A fitted model's guesses (not calculations)

When the In0.4375Al0.125Ga0.4375P/GaAs0.25P0.625Sb0.125 heterojunction, (001) orientation, at the in-plane lattice constant of InP is calculated with ML-HSE06 + SOC (remark: this method failed a lab check), the hole barrier from the first layer into the second is -0.5 eV.